# Predictions of a model fitted to DFT for possibly hypothetical materials (not calculations)

| compound | space group | theory | electronic permittivity by r2SCAN |
|---|---|---|---|
| Cs3OAt | No. 194 | ML-r2SCAN | 3.48 |